# Surrogate-model predictions for possibly hypothetical materials (not first-principles results)

When hexagonal Zr2NiSi3 in P-62m is calculated with ML-DFT (r2SCAN), the elastic stiffness C12 is 103 GPa.